rhombohedral ZrU$_{2}$Na$_{3}$Si$_{6}$ (R3, #146); ML-HSE06; predicted energy band gap 0.07 eV
tetragonal SnCr$_{2}$ (I4/mcm, #140), Sn_Cr–Cr_Sn double antisite, charge: 0; ML-r²SCAN; formation energy of a pair of neighbouring anti-site defects 1.38 eV
Y2NiO4 (P21); ML-r²SCAN+U, with HSE06's ε∞; static dielectric constant ε$_{0}$ 15.8
orthorhombic Sn$_{5}$Pt$_{3}$Y$_{2}$ (Cmc2$_{1}$, #36); ML-r²SCAN; modulus of rigidity (G) 40.4 GPa
orthorhombic MoTi$_{2}$B$_{3}$ (Cmcm, #63); ML-r²SCAN; ρ(300 K) 15.9 μΩ-cm
monoclinic Lu$_{4}$CaNaKO$_{8}$ (P2$_{1}$/m, #11), $\mathrm{V_{Na}}$, in the growth that favours it most; ML-r²SCAN with HSE06 band edges (remark: further charges may be stable); defect formation energy at mid-gap -0.13 eV
Nb$_{4}$N$_{5}$ in contact with N-terminated diamond(001); ML-r²SCAN; interfacial energy γ 2.99 J/m^2
Er4Pt9Al24 (P-1); ML-PBEsol; ρ(300 K) 20.7 μΩ-cm
monoclinic Zn$_{2}$Se$_{9}$ (C2/c, #15); ML-r²SCAN+rVV10; hole effective mass 1.57 m₀
Ti3Tc2I (P-3m1); ML-PBEsol; bulk modulus 125 GPa
monoclinic C$_{14}$H$_{14}$GeTi$_{2}$O$_{5}$S$_{2}$ (C2/c, #15); ML-HSE06; predicted energy band gap 2.95 eV
Na3VO3S (P21/m); ML-r²SCAN (remark: without LO-TO splitting); top zone-centre optical mode 921 cm⁻¹
V$_{6}$Si$_{5}$(011) (Ibam)/KYO$_{2}$(10$\bar{1}$4) (R$\bar{3}$m) stack; ML-r²SCAN+rVV10 (remark: this method failed a lab check); work per unit area to separate the interface into two free surfaces 1.32 J/m^2
tetragonal Ti$_{5}$RhSr$_{8}$ (I$\bar{4}$, #82), Ti_Rh–Rh_Ti double antisite, charge: 0; ML-r²SCAN; formation energy of a pair of neighbouring anti-site defects 0.85 eV
tetragonal Rb$_{2}$RaF$_{4}$ (P4mm, #99); ML-r²SCAN; hole effective mass 4.5 m₀
Nd3WCr2Hf12 (Cmmm), (011) surface; ML-r²SCAN; γ$_{surf}$ 1.61 J/m^2
ML SnSe$_{2}$ supported on TaC(100); ML-r²SCAN+rVV10; ideal work of separation (unrelaxed) 1.24 J/m^2
CoSi$_{2}$(111) (Fm$\bar{3}$m)/CaZn$_{2}$As$_{2}$(10$\bar{1}$1) (P$\bar{3}$m1); ML-r²SCAN+rVV10 with HSE06 band edges (remark: this method failed a lab check); Schottky barrier to the conduction band 0.94 eV
a-Ba$_{0.53}$Sn$_{0.47}$O$_{x}$; ML-r²SCAN+rVV10 (remark: a learned potential made the glass); tensile modulus 57 GPa
β-thallium(I) tellurite, $\mathrm{I_{O}}$, in the growth that favours it most; ML-r²SCAN+rVV10 with HSE06 band edges (remark: further charges may be stable); defect formation energy at mid-gap 1.68 eV
SrCaO2 (I41/amd), F on O's site; ML-HSE06 (remark: further charges may be stable); E(+/0) - E$_{VBM}$ 5.06 eV
Ta$_{3}$AlC$_{2}$(0001) (P6$_{3}$/mmc)/Cu$_{2}$ZnGeSe$_{4}$(101) (I$\bar{4}$2m); ML-r²SCAN+rVV10 with HSE06 band edges (remark: this method failed a lab check); Schottky barrier to the conduction band 0.08 eV
Mg2In3VS8 (R-3m), F on S's site, in the growth that favours it most; ML-r²SCAN+rVV10 with HSE06 band edges (remark: further charges may be stable); defect formation energy at mid-gap 0.71 eV
trigonal VGaTlF$_{6}$ (P312, #149); ML-r²SCAN+U (remark: without LO-TO splitting); top zone-centre optical mode 515 cm⁻¹
ErGa3 on Cd2SeTe(110); ML-r²SCAN with HSE06 band edges (remark: this method failed a lab check; 4f levels left out); Schottky barrier to the conduction band -0.27 eV
cubic IrBiS (P2$_{1}$3, #198); ML-r²SCAN+rVV10; average electron effective mass 0.84 m₀
Be3GeSe5 (C2221); ML-r²SCAN; r2SCAN electronic dielectric constant 6.55
orthorhombic neodymium aluminum oxide (NdAlO$_{3}$) (Pnma, #62), (121) facet; ML-r²SCAN (remark: 4f levels left out); ionisation energy 6.61 eV
NaMgF$_{3}$(010) (Pnma)/Ti(0001) (P6$_{3}$/mmc) stack, coincidence cell 3; ML-r²SCAN+rVV10 (remark: this method failed a lab check); work per unit area to separate the interface into two free surfaces 1.52 J/m^2
triclinic Bi₂CsSiO₄(TeO₃)₂ (P1̄, No. 2), (111) facet; ML-r²SCAN; γ$_{surf}$ 0.32 J/m^2
tetragonal CuCsF$_{3}$ (I4/mcm, #140); ML-DD-RSH-CAM with spin-orbit coupling; predicted energy band gap 7.44 eV
a-HfTaO$_{x}$ (Hf:Ta = 82:18); ML-r²SCAN+rVV10 (remark: a learned potential made the glass); volumetric mass density 9.26 g/cc